Rough figures, taken from calculations and perturbed at random.

For substitutional Be neighboring substitutional Al in diamond (C), the E_bind (> 0 is attractive) for neutral pair from neutral constituents expected from approximate hybrid DFT (HSE06) is about 4.6 eV.
Next is Ca on Ga's site next to Ca on Ga's site in wurtzite GaN (P63mc), where approximate hybrid DFT (HSE06) puts the E_bind (> 0 is attractive) for neutral pair from neutral constituents at 0.74 eV.
At the approximate hybrid DFT (HSE06) level, the E_bind (> 0 is attractive) for neutral pair from neutral constituents for P on S's site next to Ti on Mo's site in 2H-MoS2 (P63/mmc) is about -0.4 eV.
For reference, the approximate hybrid DFT (HSE06) E_bind (> 0 is attractive) for neutral pair from neutral constituents for a Si-on-Hf antisite defect neighboring a F substitutional on O in zircon-type HfSiO4 is about 2.38 eV.
With the approximate hybrid DFT (HSE06) functional, the E_bind (> 0 is attractive) for neutral pair from neutral constituents for a silicon–oxygen divacancy in sinoite (Si2N2O) (remark: v_Si can rearrange into a lower defect) works out to 3.2 eV.
Property: E_bind (> 0 is attractive) for neutral pair from neutral constituents; system: a Ca substitutional on Zr neighboring an Al substitutional on Zr in monoclinic ZrO2 (remark: the host may rearrange around Al_Zr–Ca_Zr(0); the host may rearrange around Ca_Zr(0)); approximate hybrid DFT (HSE06) value: 1.3 eV.
For a system consisting of a Hf substitutional on Ga neighboring a Cl substitutional on O in beta-Ga2O3, the approximate hybrid DFT (HSE06) E_bind (> 0 is attractive) for neutral pair from neutral constituents is -1.16 eV.
For the H interstitial neighboring a C substitutional on Si in zinc-blende Si0.5Ge0.5 (No. 216, ordered arrangement of the alloy atoms) (remark: C_Si–H_i can rearrange into a lower defect; C_Si(0) can rearrange into a lower defect), approximate hybrid DFT (HSE06) gives the E_bind (> 0 is attractive) for neutral pair from neutral constituents as about 1.6 eV.
The entry for a Hf vacancy neighboring a Ti substitutional on Hf in monoclinic HfO2 (remark: the host may rearrange around Ti_Hf–v_Hf(0); Ti_Hf–v_Hf can rearrange into a lower defect; the host may rearrange around v_Hf(0)) records the approximate hybrid DFT (HSE06) E_bind (> 0 is attractive) for neutral pair from neutral constituents as 0.27 eV.
Note that the approximate hybrid DFT (HSE06) E_bind (> 0 is attractive) for neutral pair from neutral constituents for the H interstitial neighboring a C substitutional on N in cubic BN (No. 216) is about 4.75 eV.
Evaluating the E_bind (> 0 is attractive) for neutral pair from neutral constituents for C on P's site next to Zn on In's site in zinc-blende InP (F-43m) with approximate hybrid DFT (HSE06) gives about 0.0 eV.
If you need the E_bind (> 0 is attractive) for neutral pair from neutral constituents for the Mn interstitial neighboring substitutional Au in Si, approximate hybrid DFT (HSE06) gives 1.99 eV.
